Estimated by a model fitted to DFT

When a nearest-neighbor Sn<sub>Sc</sub>–Ca<sub>Sc</sub> pair in cubic scandium(III) oxide is calculated with estimated HSE06 hybrid DFT, the binding energy (positive if they attract) (Ca_Sc(0) + Sn_Sc(+1) → Ca_Sc–Sn_Sc(+1)) is 0.18 eV.